Estimates for ideal, clean interfaces

Q: What does surrogate r²SCAN+rVV10 give for a film of Ni(111) (Fm3̄m) on Ti₂C(110) (Fd3̄m)?
A: The work of separation is 3.68 J/m².

Task: estimate the surrogate r²SCAN+rVV10 result for a Li(110)/Si-ended X1 oxyorthosilicate-type La₂SiO₅(010) stack (remark: this method failed a lab check: a work of adhesion's change between two substrates).
Answer: work of separation 1.03 J/m²

Q: What does surrogate r²SCAN+rVV10 give for a film of Sr₃SnO(110) (Pm3̄m) on VB₂(101̄2) (P6/mmm)?
A: The work of separation is 1.65 J/m².

Task: estimate the surrogate r²SCAN+rVV10 result for a film of Ti₅Si₄(100) (P4₁2₁2) on Fe(111) (Im3̄m).
Answer: work of separation 4.85 J/m²

Task: estimate the surrogate r²SCAN+rVV10 result for a film of Zr₂Ni(101) (I4/mcm) on PdCoO₂(011̄2) (R3̄m).
Answer: work of separation 4.07 J/m²

Task: estimate the surrogate r²SCAN+rVV10 result for P4/mbm V3B2(201) on I41/amd ThCl4(101) (remark: this method failed a lab check: work of separation).
Answer: work of separation 1.18 J/m²

Task: estimate the surrogate r²SCAN+rVV10 result for a film of TiSi₂(111) (Fddd) on Hf₂S(0001) (P6₃/mmc).
Answer: work of separation 3.75 J/m²

Task: estimate the surrogate r²SCAN+rVV10 result for a film of HoAs(100) (Fm3̄m) on Hf₂Si(101) (I4/mcm).
Answer: work of separation 1.99 J/m²

Q: What does surrogate r²SCAN+rVV10 give for a film of NbB₂(0001) (P6/mmm) on Al₄CO₄(110) (Cmc2₁) (remark: this method failed a lab check: work of separation)?
A: The work of separation is 1.51 J/m².

Q: What does surrogate r²SCAN+rVV10 give for a film of MgPd(111) (Pm3̄m) on FeRh(110) (Pm3̄m)?
A: The work of separation is 2.97 J/m².

Q: What does surrogate r²SCAN+rVV10 give for a film of La₂Pd₂O₅(110) (P4₂/m) on PrAlO₃(0001) (R3̄c)?
A: The work of separation is 1.8 J/m².

Q: What does surrogate r²SCAN+rVV10 give for a film of BaMoO₃(100) (Pm3̄m) on K₂Te(111) (Fm3̄m) (remark: this method failed a lab check: work of separation)?
A: The work of separation is 0.52 J/m².